A fitted model's guesses for materials that may not exist:

crystal; symmetry; case; theory; remark; ionization energy [eV]
KLiTb2O4; P-1; (11-1) surface, from the bulk band edges; ML-DFT-r2SCAN; 4f levels left out; 4.62
AlBiO3; C2/c; (111) facet, from the bulk band edges; ML-DFT-HSE06; -; 6.39